Estimates for ideal, clean interfaces

- body-centered tetragonal indium (101) covered by orthorhombic Y3Ge5 (001): ML-r²SCAN+rVV10 work of separation (WoS) 1.17 J m-2
- P-3m1 SrZn2P2(10-11) on C2/m GaTe(20-1): ML-r²SCAN+rVV10 work of separation (WoS) 0.3 J m-2
- cubic copper tantalum selenide (100) covered by antifluorite dirhodium phosphide (100): ML-r²SCAN+rVV10 (remark: this method failed a lab check: work of separation) work of separation (WoS) 1.89 J m-2
- tetragonal niobium arsenide (103) covered by cubic HoTl (100): ML-r²SCAN+rVV10 work of separation (WoS) 2.82 J m-2
- orthorhombic LaOS (201) covered by cubic niobium monoxide (100): ML-r²SCAN+rVV10 (remark: this method failed a lab check: work of separation) work of separation (WoS) 2.3 J m-2
- tetragonal Ag2BaGeS4 (001) covered by bcc lithium (100): ML-r²SCAN+rVV10 (remark: this method failed a lab check: work of separation) work of separation (WoS) 1.87 J m-2
- monoclinic HgCdO2 (100) covered by L21 Co2FeAl (110): ML-r²SCAN+rVV10 (remark: this method failed a lab check: work of separation) work of separation (WoS) 2.36 J m-2
- cubic silicon (111) covered by trigonal Ni2In3 (0001): ML-r²SCAN+rVV10 (remark: this method failed a lab check: work of separation) work of separation (WoS) 2.32 J m-2
- C49 zirconium disilicide (001) covered by rock-salt neodymium monosulfide (100): ML-r²SCAN+rVV10 work of separation (WoS) 1.4 J m-2
- orthorhombic CaNb2O4 (011) covered by tetragonal pentamolybdenum trisilicide (110): ML-r²SCAN+rVV10 (remark: this method failed a lab check: work of separation) work of separation (WoS) 2.63 J m-2
- hexagonal beryllium oxide (11-20) covered by cubic lanthanum monotelluride (100): ML-r²SCAN+rVV10 (remark: this method failed a lab check: work of separation) work of separation (WoS) 0.54 J m-2
- gallium (010)/rutile-type iridium oxide (101): ML-r²SCAN+rVV10 (remark: this method has passed no lab check, and failed one on pairs that react) interfacial cleavage energy 3.17 J m-2
- trigonal SrMg2As2 (0001) covered by hexagonal perovskite Ba5Ta4O15 (0001): ML-r²SCAN+rVV10 work of separation (WoS) 0.73 J m-2
- hexagonal tantalum disulfide (0001) covered by bcc vanadium (110): ML-r²SCAN+rVV10 work of separation (WoS) 3.17 J m-2
- cubic trimolybdenum silicide (110) covered by hexagonal zirconium (10-10): ML-r²SCAN+rVV10 work of separation (WoS) 4.61 J m-2
- pyrochlore calcium pyrotantalate (110) covered by tetragonal zirconia (100): ML-r²SCAN+rVV10 work of separation (WoS) 1.74 J m-2